Please note that all values here are machine-learned estimates of the indicated method's results, not actual calculations or measurements. Some random noise has been added.

Going by ML-DFT-r2SCAN, the segregation energy for Ga substituting for Si located at the SiGe(001)/a-Ti0.8B0.2O1.63N0.18 boundary (remark: an idealized interface; a learned potential made the glass) should be -0.62 eV.
For the segregation energy per atom (most stable interface position minus a position inside the semiconductor) for the Hf interstitial sitting between the Mo film and the SiGe(001) surface (remark: an idealized interface), the ML-DFT-r2SCAN value is -3.0 eV.
This section concerns an interface between TiIr and Si(001) containing substitutional P (remark: an idealized interface), whose segregation energy (negative when the best interface site is more stable than a site inside the semiconductor) in ML-DFT-r2SCAN is -0.7 eV.
In the ML-DFT-r2SCAN description of Ni2Ge on Si(110) with Be on a host lattice site at the interface (remark: an idealized interface), the segregation energy per dopant atom is -1.7 eV.
ML-DFT-r2SCAN segregation energy (final minus initial energy as the dopant leaves the semiconductor interior for the best interface site) for the Fe_i defect sitting between the VSi2 film and the Si(110) surface (remark: an idealized interface): -2.64 eV.
Question: For substitutional In on the Ge site at an interface site in the AuGa/Ge(110) stack (remark: an idealized interface), what is the segregation energy per atom (most stable interface position minus a position inside the semiconductor) in ML-DFT-r2SCAN? Answer: -0.4 eV.
With the ML-DFT-r2SCAN functional, the best-site segregation energy (interface minus semiconductor interior) for the W_i defect at the buried interface of YTe-covered Si(111) (remark: an idealized interface) works out to about -0.9 eV.
Property: minimum segregation energy (interface minus semiconductor interior, at the most favourable site); system: the Pt3In/Si(001) interface with one Fe atom in an interstitial position (remark: an idealized interface); ML-DFT-r2SCAN value: -1.51 eV.
According to ML-DFT-r2SCAN, the interface segregation energy (lowest-energy interface site minus semiconductor bulk site) for an extra Al atom between lattice sites at the Ge(111) face beneath a layer of LaPt5 (remark: an idealized interface) equals -3.23 eV.
For substitutional Be on the Ge site in the interfacial region of Ir2Si (Co2Si type)/Ge(111) (remark: an idealized interface), the segregation energy (energy change on moving the dopant from inside the semiconductor to its most stable interface site) expected from ML-DFT-r2SCAN is -0.92 eV.
The segregation energy (minimum dopant energy over interface sites minus its energy within the semiconductor) for Ga substituting for Si at the interface that Si(001) forms with Y2Au (relaxed from COD 2018284) (remark: an idealized interface), according to ML-DFT-r2SCAN, is about -1.43 eV.
As for B occupying one Si site at the Si(001) face beneath a layer of a-Lu0.8Ti0.2O1.6 (remark: an idealized interface; a learned potential made the glass), the interfacial dopant segregation energy with ML-DFT-r2SCAN comes out at -0.7 eV.
At the ML-DFT-r2SCAN level, the dopant segregation energy (best interface site relative to the semiconductor interior, negative if the interface is preferred) for the Al interstitial where a-Tm0.9Zn0.1O1.45 meets Ge(001) (remark: an idealized interface; a learned potential made the glass) is -8.56 eV.
The ML-DFT-r2SCAN data give the segregation energy (energy change on moving the dopant from inside the semiconductor to its most stable interface site) for interstitial Zn sitting between the Y3Si5 film and the SiGe(001) surface (remark: an idealized interface) as -2.14 eV.
Our ML-DFT-r2SCAN estimate of the segregation energy per dopant atom for the V/SiGe(110) heterointerface hosting an interstitial Na atom (remark: an idealized interface) is -1.0 eV.
The interfacial segregation energy for Pd5In3 on Si(111) with P at a site normally held by Si at the interface (remark: an idealized interface), according to ML-DFT-r2SCAN, is about -1.11 eV.
